Estimates for ideal, clean interfaces

surrogate r2SCAN+rVV10 run on P6/mmm ZrB2(11-20)/Pca21 HfO2(100) interface (remark: this method failed a lab check: work of separation) finished: separation work = 2.32 J/m2
surrogate r2SCAN+rVV10 run on I4/mmm Ba2ZrO4(001)/Fm-3m BaO(100) interface finished: separation work = 0.52 J/m2
surrogate r2SCAN+rVV10 run on Fm-3m Cu(100) on I-4 ZnAl2Se4(001) (remark: this method failed a lab check: work of separation) finished: separation work = 1.31 J/m2
surrogate r2SCAN+rVV10 run on I4/mcm CoSn2(101)/Cmcm Pd3Te2(021) interface finished: separation work = 1.92 J/m2
surrogate r2SCAN+rVV10 run on P6/mmm TaB2(10-12)/F-43m InAs(110) interface (remark: this method failed a lab check: work of separation) finished: separation work = 1.92 J/m2
surrogate r2SCAN+rVV10 run on P63/mmc ZrNi3(10-10) on P-421c Pd4Se(100) finished: separation work = 4.06 J/m2
surrogate r2SCAN+rVV10 run on Pnma SrRuO3(100) on Fm-3m InTe(111) finished: separation work = 1.5 J/m2
surrogate r2SCAN+rVV10 run on CoAl(110)/CaF2(111) (fluorite structure) interface (remark: this method failed a lab check: a work of adhesion's change between two substrates) finished: ideal work of separation (W_sep) = 0.38 J/m2
surrogate r2SCAN+rVV10 run on I4/m Ti5Te4(100)/Cmcm BaPd(111) interface finished: separation work = 0.84 J/m2
surrogate r2SCAN+rVV10 run on Pm-3m LaMg(100) on I-42d ZnSiAs2(100) (remark: this method failed a lab check: work of separation) finished: separation work = 2.67 J/m2
surrogate r2SCAN+rVV10 run on I-42d MgGeP2(100)/Cmc21 Bi2GeO5(100) interface finished: separation work = 1.53 J/m2
surrogate r2SCAN+rVV10 run on Fm-3m NiSi2(111) on Im-3m Nb(100) finished: separation work = 4.05 J/m2
surrogate r2SCAN+rVV10 run on Pm-3m YZn(111)/Pm-3m MgPd(100) interface finished: separation work = 3.43 J/m2
surrogate r2SCAN+rVV10 run on Pnma LaScO3(100) on R-3m Ba3V2O8(01-12) finished: separation work = 1.17 J/m2
surrogate r2SCAN+rVV10 run on Fm-3m Ir2P(100)/P-4m2 AlGaAs2(001) [zincblende (100)] interface (remark: this method failed a lab check: work of separation) finished: separation work = 3.11 J/m2
surrogate r2SCAN+rVV10 run on P-3m1 Sm2O2S(0001)/Fm-3m Rb2PtCl6(111) interface finished: separation work = 0.56 J/m2